Calculated results with some random noise added

Q: What does approximate HSE06 give for a nearest-neighbor pair of a Sr_Hf substitution and C substituting for O in baddeleyite-type HfO2 (remark: C_O–Sr_Hf(+4) may not be converged; the host may rearrange around C_O(+6); C_O(+6) may not be converged; the host may rearrange around Sr_Hf(+2))?
A: The pair binding energy for a Fermi level at the host's own trapped hole's level is 0.79 eV.

Task: estimate the approximate HSE06 result for Br_int [+1] in TiO2 (P42/mnm) (rutile).
Answer: migration barrier (in all three dimensions) 0.69 eV

Task: estimate the approximate HSE06 result for the first-neighbour pair formed by B occupying one Si site and Ge on the Si sublattice in alpha-quartz SiO2 (P3221).
Answer: binding energy (attraction positive) for B_Si(0) + Ge_Si(0) → B_Si–Ge_Si(0) 0.31 eV

Q: What does approximate HSE06 give for the C-on-Si substitution and a single F atom replacing C side by side in 4H-SiC?
A: The distance of the 0/-1 level below the conduction band is 0.22 eV.

Q: What does approximate HSE06 give for a complex of boron replacing a gallium atom and a gallium atom occupying an arsenic site in zinc-blende GaAs (remark: B_Ga–Ga_As(-2) can rearrange into a lower defect; B_Ga–Ga_As can rearrange into a lower defect)?
A: The position of the -1/-2 level above the VBM is 0.75 eV.

Q: What does approximate HSE06 give for C on O's site next to Hf on Ga's site in beta-Ga2O3 (remark: the host may rearrange around C_O–Hf_Ga(+2))?
A: The ε(+2/+1) referenced to the valence band edge is 1.7 eV.

Task: estimate the approximate HSE06 result for the O_Se substitutional defect with P substituting for Se as its nearest neighbour in bulk 2H-WSe2 (remark: at or just beyond a band edge in HSE06).
Answer: transition level above valence band (+1/0) -0.38 eV

Q: What does approximate HSE06 give for the nearest-neighbour pair of Zn occupying one Al site and F occupying one O site in α-Al2O3 (R-3c)?
A: The +1/0 level relative to the VBM is 0.82 eV.

Task: estimate the approximate HSE06 result for one Li atom in place of a host Al atom directly beside a single C atom replacing N in wurtzite AlN (remark: C_N–Li_Al can rearrange into a lower defect).
Answer: transition level for -1/-2 relative to the VBM 2.34 eV

Task: estimate the approximate HSE06 result for the C_Si-Ti_Si pair in β-Si3N4 (P63/m).
Answer: -2/-3 thermodynamic level (from VBM) 4.22 eV

Q: What does approximate HSE06 give for a single F interstitial adjacent to one F atom in an interstitial position in diamond cubic Si (Fd-3m)?
A: The (+2/0) level measured from the valence band maximum is -0.42 eV.

Task: estimate the approximate HSE06 result for the first-neighbour pair formed by Sn on the Ga sublattice and Sn at a site normally held by In in crystalline InGaZnO4, with Ga and Zn ordered in rows.
Answer: binding energy, neutral complex from neutral partners 0.15 eV

Q: What does approximate HSE06 give for the Ge_In-N_O complex in bixbyite In2O3?
A: The energy released by the reaction Ge_In(+1) + N_O(-1) → Ge_In–N_O(0) is 0.39 eV.

Q: What does approximate HSE06 give for Al on Zr's site next to Si on Hf's site in Hf0.5Zr0.5O2 in hafnia's polar orthorhombic form, with Hf and Zr in alternate (001) planes (remark: the host may rearrange around Al_Zr–Si_Hf(+1))?
A: The association energy for Al_Zr(0) + Si_Hf(+1) → Al_Zr–Si_Hf(+1) is 0.44 eV.

Q: What does approximate r2SCAN give for F migration by the interstitial mechanism in TiSi2 (Fddd) (C54)?
A: The rate-limiting migration barrier (along [3 0 -1]) is 0.05 eV.

Q: What does approximate r2SCAN give for interstitial H atoms carrying total charge -1 in GaSb (F-43m) (zinc-blende)?
A: The migration enthalpy (in all three dimensions) is 0.76 eV.

Q: What does approximate r2SCAN give for Pd(i) [0] in La2O3 (hexagonal)?
A: The migration barrier (within the (0 0 1) plane) is 0.4 eV.

Q: What does approximate HSE06 give for an empty Ge lattice site with B substituting for Si as its nearest neighbour in SiGe, ordered as zinc blende (the real alloy is random) (remark: B_Si–v_Ge(0) can rearrange into a lower defect; B_Si(-1) can rearrange into a lower defect; v_Ge(0) can rearrange into a lower defect)?
A: The binding energy (positive if they attract) (between neutral defects) is -0.01 eV.

Task: estimate the approximate r2SCAN result for Zn_int(+2) in hafnon, HfSiO4.
Answer: migration barrier (along [0 0 1]) 0.16 eV

Q: What does approximate HSE06 give for Mg on Cu's site next to a vacancy of O in Cu2O (Pn-3m) (remark: the host may rearrange around Mg_Cu(-1))?
A: The energy lowering upon pairing, Mg_Cu(-1) + v_O(0) → Mg_Cu–v_O(-1) is -0.06 eV.

Task: estimate the approximate HSE06 result for the +1 state of Co(i) in GaN (P63mc) (wurtzite, unpaired electrons: 2).
Answer: migration enthalpy (within the (0 0 1) plane) 1.06 eV

Q: What does approximate HSE06 give for Ar on interstitial sites in charge state 0 in BeO (P63mc) (wurtzite)?
A: The diffusion barrier (in all three dimensions) is 1.21 eV.

Q: What does approximate HSE06 give for a vacancy left by a missing Zn atom with a vacant Zn site as its nearest neighbour in zinc-blende ZnSe (F-43m) (remark: v_Zn–v_Zn(0) can rearrange into a lower defect; the host may rearrange around v_Zn–v_Zn(0); v_Zn–v_Zn can rearrange into a lower defect)?
A: The neutral complex dissociation energy is 1.51 eV.

Q: What does approximate HSE06 give for the V_Ge defect paired with P at a site normally held by Ge at nearest-neighbour distance in quartz-type GeO2 (remark: the host may rearrange around P_Ge–v_Ge(0); P_Ge–v_Ge can rearrange into a lower defect; v_Ge can rearrange into a lower defect)?
A: The binding energy for all-neutral constituents is 3.97 eV.